| crystal | space group | functional | result |
|---|---|---|---|
| Cu2SiN4O13 | Aea2 | ML-HSE06 | electronic permittivity 2.58 |
| MgMnTi(PO4)3 | C2/m | ML-r2SCAN+U and HSE06 | electronic permittivity 3.22 |
| K3V10Co5S24 (potassium vanadium cobalt sulfide) | Cm | ML-r2SCAN | electronic permittivity by r2SCAN 12.6 |
| Ni2TiSi2O8 | P-1 | ML-HSE06 | electronic permittivity 3.66 |
| Ag2HfF6 (silver hafnium fluoride) | P42/mnm | ML-r2SCAN and r2SCAN+rVV10 | electronic permittivity 2.46 |
| Cs3Ac3PaS8 (cesium actinium protactinium sulfide) | R-3m | ML-r2SCAN | electronic permittivity by r2SCAN 4.20 |
| MgIn3SiN5 | P21 | ML-r2SCAN | electronic permittivity by r2SCAN 5.88 |
| Ti2GeO6 | P-31m | ML-B3LYP | electronic permittivity 5.62 |
| BiBO3 (bismuth orthoborate) | P6322 | ML-r2SCAN | electronic permittivity 4.38 |
| Li3Sm4Nb4In3Si3O26 | P21/c | ML-HSE06 | electronic permittivity 4.19 |
| MgGeTe2 | R3m | ML-HSE06, on the structure from r2SCAN+rVV10 | electronic permittivity in HSE06 12.0 |
| Ba3Ho2Sr2PtO10 | C2/m | ML-HSE06 | electronic permittivity 3.99 |
| MgIn2SnP6 (magnesium indium tin phosphide) | P-1 | ML-r2SCAN and r2SCAN+rVV10 | electronic permittivity 11.9 |
| SrPt2S4 | P21/m | ML-r2SCAN | electronic permittivity by r2SCAN 8.3 |
| CsAcCoO4 (cesium actinium cobalt oxide) | P21/m | ML-r2SCAN+U and PBEsol+U | electronic permittivity 4.23 |
| Sc4BN5 | Cmc21 | ML-HSE06 | electronic permittivity 7.11 |
| SrAl2ZrO6 (strontium aluminum zirconium oxide) | P-1 | ML-r2SCAN | electronic permittivity 3.18 |
| Cs2USe3 | C2/m | ML-HSE06 | electronic permittivity 4.61 |
| SrPbZn6Ti8O24 | R-3 | ML-r2SCAN | electronic permittivity by r2SCAN 5.75 |
| K5ScAg2Cl10 (potassium scandium silver chloride) | Fmm2 | ML-r2SCAN and r2SCAN+rVV10 | electronic permittivity 2.89 |
| MgPb3Te4O16 | Imm2 | ML-r2SCAN | electronic permittivity 4.73 |
| Zn4V2O9 (zinc vanadium oxide) | P21 | ML-r2SCAN | electronic permittivity 4.28 |
| Cd2ZrSiO6 | P-1 | ML-r2SCAN | electronic permittivity by r2SCAN 3.95 |
| CdInSbSe | R3m | ML-r2SCAN | electronic permittivity by r2SCAN 10.2 |
| Li3InN2 (lithium indium nitride) | Ibam | ML-HSE06 | electronic permittivity 5.25 |
| Ga5As3S3 | Cm | ML-r2SCAN | electronic permittivity 8.1 |
| AgHg2GaS4 (silver mercury gallium sulfide) | Pmn21 | ML-HSE06 | electronic permittivity 6.65 |
| Mn10Si2Sn3O30 | P-31m | ML-HSE06 | electronic permittivity 5.74 |
| Na2CdSiSe4 | Pc | ML-r2SCAN+U and PBEsol+U | electronic permittivity 4.81 |
| BiTeF | P3m1 | ML-r2SCAN | electronic permittivity 10.3 |
| BaGa6O10 (barium gallium oxide) | Cmm2 | ML-r2SCAN | electronic permittivity by r2SCAN 3.29 |
| Sr3ZnSb2O9 | P-3m1 | ML-HSE06 | electronic permittivity 3.80 |